Estimated by a model fitted to DFT

Compound, Space group, Case, Method, Result
zinc-blende SiGe, -, "gallium–palladium defect pair (GaSi–PdGe), ordered alloy", estimated HSE06, "binding energy E_b (n-type limit, E_F = E_c, positive = bound) -0.23 eV"
monoclinic HfO2, P21/c, interstitial Co next to interstitial Cu, ML-estimated HSE06, "binding energy E_b (neutral pair from neutral constituents, positive = bound) 0.69 eV"
Ge, -, gallium–carbon defect pair (Ga_Ge–Cᵢ), ML-predicted HSE06, "binding energy E_b (Ga_Ge⁻ + Cᵢ⁺ ⇌ (Ga_Ge–Cᵢ)⁰, positive = bound) 0.71 eV"
GaN, -, boron–niobium defect pair (BGa–NbGa), ML-predicted HSE06, "binding energy E_b (p-type limit, E_F = E_v, positive = bound) 0.21 eV"